Surrogate-model predictions

{"formula": "rutile tin dioxide", "sg": "P42/mnm", "case": "defect pair of a scandium-on-tin substitution and a phosphorus-on-tin substitution", "xc": "estimated DFT-HSE06", "remark": "shallow levels aren't counted", "transition level above valence band (+2/+1) [eV]": 0.23}
{"formula": "low quartz (silica)", "case": "defect pair of a scandium-on-silicon substitution and a hafnium-on-silicon substitution", "xc": "ML-DFT-HSE06", "binding energy (positive if they attract) (between neutral defects) [eV]": 0.34}
{"formula": "MgO", "sg": "Fm-3m", "case": "Ge migration by the vacancy mechanism, rock-salt, on Mg's site, paired with a vacancy of Mg, charge -2", "xc": "ML-DFT-HSE06", "migration barrier [eV]": 2.18}
{"formula": "hafnium oxide", "sg": "Pca21", "case": "defect pair of a tantalum-on-hafnium substitution and a boron-on-hafnium substitution", "xc": "ML-DFT-HSE06", "binding energy (positive if they attract) (B_Hf(-2) + Ta_Hf(-3) → B_Hf–Ta_Hf(-5)) [eV]": -0.06}
{"formula": "zinc-blende gallium arsenide", "sg": "F-43m", "case": "defect pair of the nickel interstitial and the manganese interstitial", "xc": "estimated DFT-HSE06", "binding energy (positive if they attract) (Mn_i(0) + Ni_i(0) → Mn_i–Ni_i(0)) [eV]": 0.33}
{"formula": "bixbyite indium oxide", "case": "defect pair of a molybdenum-on-indium substitution and indium on the oxygen site", "xc": "surrogate DFT-HSE06", "remark": "shallow levels aren't counted", "transition level above valence band (+8/+6) [eV]": 0.58}
{"formula": "monoclinic ZrO2", "sg": "P21/c", "case": "Al on Zr's site next to B on Zr's site", "xc": "ML-predicted DFT-HSE06", "remark": "shallow levels aren't counted", "transition level above valence band (+1/0) [eV]": 0.73}
{"formula": "wurtzite gallium nitride", "sg": "P63mc", "case": "defect pair of the oxygen interstitial and a sulfur-on-nitrogen substitution", "xc": "ML-predicted DFT-HSE06", "binding energy (positive if they attract) (between neutral defects) [eV]": 0.73}
{"formula": "garnet YAG", "sg": "Ia-3d", "case": "diffusion of interstitial nitrogen, q=+1", "xc": "surrogate DFT-r2SCAN", "migration barrier [eV]": 1.64}
{"formula": "beta-silicon nitride", "sg": "P63/m", "case": "defect pair of a silicon-site vacancy and a gallium-on-nitrogen substitution", "xc": "ML-estimated DFT-HSE06", "remark": "shallow levels aren't counted", "transition level above valence band (+2/+1) [eV]": 1.13}
{"formula": "wurtzite aluminum nitride", "sg": "P63mc", "case": "defect pair of a silicon-on-nitrogen substitution and a selenium-on-nitrogen substitution", "xc": "ML-predicted DFT-HSE06", "binding energy (positive if they attract) (Se_N(+1) + Si_N(+1) → Se_N–Si_N(+2)) [eV]": 0.07}
{"formula": "SiC", "sg": "P63mc", "case": "Sn migration by the interstitial mechanism, 4H, charge +4", "xc": "surrogate DFT-r2SCAN", "migration barrier [eV]": 3.62}
{"formula": "hafnium silicate", "sg": "I41/amd", "case": "defect pair of a zinc-on-silicon substitution and a niobium-on-hafnium substitution", "xc": "ML-predicted DFT-HSE06", "binding energy (positive if they attract) (Fermi level at the conduction band's bottom) [eV]": -0.95}
{"formula": "HZO", "sg": "Pc", "case": "defect pair of the hydrogen interstitial and a manganese-on-hafnium substitution, an ordered alloy", "xc": "ML-estimated DFT-HSE06", "remark": "shallow levels aren't counted", "transition level above valence band (+2/+1) [eV]": 0.89}
{"formula": "sapphire (alumina)", "case": "defect pair of a native oxygen interstitial and a rhenium-on-aluminum substitution", "xc": "estimated DFT-HSE06", "remark": "shallow levels aren't counted", "transition level above valence band (-3/-4) [eV]": 7.83}
{"formula": "IGZO", "sg": "P2/m", "case": "defect pair of a tin-on-gallium substitution and an iron-on-indium substitution, an ordered alloy", "xc": "ML-DFT-HSE06", "remark": "shallow levels aren't counted", "transition level above valence band (+2/+1) [eV]": 0.05}